The numbers that follow are not calculations or measurements: all are machine-learned estimates of what the specified method would give. Some random noise has been added.

The ML-estimated HSE06 pairing energy (isolated neutral defects minus neutral pair, positive if bound) for the nearest-neighbour configuration of the Na interstitial and Cu on a host lattice site in silicon is 1.8 eV.
The predicted pairwise binding energy for a defect pair in SiGe, ordered as zinc blende (the real alloy is random) with the Pd_i defect next to substitutional Ga on the Si site (remark: all defects neutral), using ML-estimated HSE06, is 1.01 eV.
Within ML-estimated HSE06, the incremental binding energy (separate cluster and interstitial minus the combined complex, all neutral) for a single NV defect in germanium with a single Pd interstitial attached comes to about 3.00 eV.
The value we adopt for the ML-estimated HSE06 neutral complex binding energy of a pair of adjacent defects in silicon comprising the Pd interstitial and Be on a host lattice site is about 2.2 eV.
